Output of a DFT surrogate for known or invented materials (not calculations):

formula & space group & functional & ε$_{∞}$ \\
\hline
CaV$_{2}$O$_{4}$ & No. 20 & ML-r²SCAN+U and HSE06 & 4.87 \\
Sr$_{2}$Be$_{3}$ZnP$_{4}$ & No. 14 & ML-DFT-HSE06 & 8.3 \\
Be$_{2}$HgZn$_{2}$Te$_{5}$ & No. 119 & ML-DFT-HSE06 & 7.77 \\
Ca$_{2}$OBrF & No. 12 & ML-DFT-HSE06 & 2.80 \\